All values below are estimates from a machine-learned model of what the named method would give, not calculations or measurements. Some random noise has been added.

System: the defect in Ge (Fd-3m) made by adding the N interstitial to a vacancy decorated with three Bi on adjacent substitutional sites; functional: ML-predicted HSE06; capture energy (drop in energy on adding one neutral interstitial to the neutral cluster): 1.69 eV.
With the ML-predicted HSE06 functional, the defect-pair binding energy (all species neutral, positive for attraction) for the nearest-neighbour pair of substitutional H on the Se site and an adsorbed Ni atom in monolayer WSe2 works out to about 2.3 eV.
The relaxed work of separation (impurity left on the energetically preferred surface) that ML-predicted r2SCAN assigns to the Os(0001)-on-W-ended WC(0001) (tungsten carbide structure) interface carrying O at 6.8 atoms per nm² (remark: not checked against measurements) is 1.97 J/m2.
The short answer is that the ML-predicted HSE06 total binding energy (neutral cluster relative to all its separate neutral parts, positive if bound) for the SiBeV complex in Ge is about 0.28 eV.
Note on substitutional Se on the Si site at the boundary between SiGe(110) and a film of Zr5Ge3 (Mn5Si3 type) (remark: an idealized interface): bulk-to-interface segregation energy with ML-predicted r2SCAN is about -3.1 eV.
The ML-predicted HSE06 result for the binding energy (drop in energy from two distant neutral defects to one neutral pair) of one Cu atom adsorbed on the sheet and Hf at a site normally held by Mo side by side in monolayer MoSe2 is about 1.9 eV.
Note on a single Bi atom replacing Si at the buried interface of W-covered SiGe(001) (remark: an idealized interface): minimum segregation energy (interface minus semiconductor interior, at the most favourable site) with ML-predicted r2SCAN is -0.36 eV.
Here the relaxed work of separation for baddeleyite-type HfO2(-111) covered first with 0.75 ML of H and then with W(110) (remark: not checked against measurements) is given by ML-predicted r2SCAN as 0.8 J/m2.
The ML-predicted r2SCAN result for the relaxed separation energy per unit area of Cu(111) deposited over F at an areal density of 10.4 nm^-2 on ZrO2-ended cubic perovskite-type BaZrO3(001) (remark: not checked against measurements) is 1.1 J/m2.
Density functional theory with ML-predicted r2SCAN puts the interfacial dopant segregation energy for a single Mo interstitial where Hf5Ge3 meets Si(110) (remark: an idealized interface) at -2.96 eV.
For reference, the ML-predicted HSE06 neutral-pair binding energy for an interstitial Pt atom paired with Br on the Si sublattice at nearest-neighbour distance in Si (Fd-3m) is 2.1 eV.
Evaluating the binding energy (drop in energy from two distant neutral defects to one neutral pair) for a defect pair in SiGe, ordered as zinc blende (the real alloy is random) with an interstitial Cu atom next to substitutional Ta on the Ge site with ML-predicted HSE06 gives 1.20 eV.
